Surrogate-model predictions

Compound, Method, Remark, Ideal work of separation [J/m2]
TiSi₂(001) [Cmcm]/tetragonal KInTe₂(110), ML-predicted r2SCAN+rVV10, this method failed a lab check: work of separation, 0.89
R-3c Ti2O3(0001) on Pnma Cr3C(010), ML-predicted r2SCAN+rVV10, -, 3.74
cubic HfW₂(111)/bcc Nb(111), ML-predicted r2SCAN+rVV10, -, 5.55
tetragonal Ti₂N(110)/tetragonal AgTaF₆(110), ML-predicted r2SCAN+rVV10, this method failed a lab check: work of separation, 2.32
antiperovskite Ti₃AlN(100)/orthorhombic NiSi(001), ML-predicted r2SCAN+rVV10, -, 3.39
Fm-3m LiF(100) on F-43m BeTe(100), ML-predicted r2SCAN+rVV10, -, 0.73
bcc W(110)/cubic Cu₃Au(111), ML-predicted r2SCAN+rVV10, -, 4
Pm-3m ScPt(110) on P42/mnm MgF2(101), ML-predicted r2SCAN+rVV10, this method failed a lab check: work of separation, 1.28
Pnnm Pd2B(010) on I41md NbP(103), ML-predicted r2SCAN+rVV10, -, 2.32
Ir(001) in contact with Si₃N₄(101̄0) (β-silicon nitride structure), ML-predicted r2SCAN+rVV10, this method failed its lab check, 2.94
orthorhombic K₂S₃(010)/rhombohedral BaGeF₆(101̄0), ML-predicted r2SCAN+rVV10, -, 0.5
tetragonal Ta₃B₂(100)/rhombohedral CaGa₂As₂(112̄0), ML-predicted r2SCAN+rVV10, this method failed a lab check: work of separation, 2.67